# Neural-network predictions

Crystal & Space group & Method & ω$_{p}$,max [eV] \\
\hline
Pd$_{4}$NbMg$_{3}$ & P4/mmm & ML-DFT-r2SCAN & 5.4 \\
Ru$_{6}$In$_{3}$Y$_{10}$Ca$_{5}$ & R3m & ML-DFT-r2SCAN & 1.7 \\
CuRh$_{4}$Ni$_{2}$Si$_{3}$ & P-4m2 & ML-DFT-r2SCAN & 4.4 \\
BaPd2ZrIn & Amm2 & ML-DFT-r2SCAN & 3.4 \\
Ni$_{6}$AlNb & C2/m & ML-DFT-r2SCAN & 3.4 \\
Sn$_{2}$Cu$_{3}$Ca & C2/m & ML-DFT-r2SCAN & 5.3 \\
RhRu$_{3}$Cu$_{3}$CoS$_{2}$ & Pbcm & ML-DFT-r2SCAN & 3.8 \\
Zr$_{2}$La$_{18}$As$_{3}$P$_{6}$N & P2$_{1}$/c & ML-DFT-r2SCAN & 1.7 \\
Sr$_{2}$Ni$_{4}$SnGe$_{2}$Rh & P4/nmm & ML-DFT-r2SCAN & 4.4 \\
Sc$_{3}$SiN & Cmmm & ML-DFT-r2SCAN & 3.3 \\
Pt$_{6}$Pd$_{2}$Co & P-6m2 & ML-DFT-r2SCAN & 6.8 \\
Nb$_{3}$Ca$_{4}$Ba$_{2}$F$_{2}$ & I4/mmm & ML-r2SCAN+rVV10 & 2.6 \\
FePaSi & Pnma & ML-DFT-r2SCAN & 2.1 \\
Th$_{3}$B$_{2}$C$_{3}$ & P2/m & ML-DFT-r2SCAN & 3.9 \\
PdLa$_{4}$Si$_{3}$ & Pmm2 & ML-DFT-r2SCAN & 2.8 \\
Sr8Sc8BiSb7 & P4/nmm & ML-r2SCAN+rVV10 & 2.0 \\